Estimates, from a fitted model

ML-estimated nanoindentation hardness [GPa]
V5NiB2: 17.1
Y₂Tl: 1.79
Fm-3m MgFeIrPt: 4.56
RbEuAs: 1.41
Ce₀.₀₂Pr₀.₉₈: 0.439
NbTbFe₆Ge₆B₂: 8.4
Na₂SrPb₄: 1.01
LiTmGe: 4.43
Cd4Rh3: 3.18
HoVGa₄: 4.23
NaInGeTe4: 1.55
Cu₂ZnBi₂S₅: 1.73
RbLu3ZnF12: 3.24
Y₂.₉₄La₀.₀₆Ga₅O₁₂: 14.8
ZnCu2SnSe3S: 2.70
NiSi₀.₆₄Sn₀.₃₆: 4.15
NdBa₂As₂: 2.68
Ag₈S₁₀Se₃: 1.03
EuSO₄: 4.34
PbSb₂Te₂S₂: 0.477
Sn₀.₈₅W₀.₁₅S: 1.08
AgAuLa₄: 1.58
Ta₂Ge: 9.8
Ta₀.₉Nb₀.₁C₀.₉₄: 18.3